Estimated by a model fitted to DFT

crystal	case	method	binding energy (positive if they attract) (Fermi level at mid-gap) [eV]
ferroelectric orthorhombic HfO2	nearest-neighbour pair of the F_i defect and substitutional La on the Hf site	estimated HSE06	0.47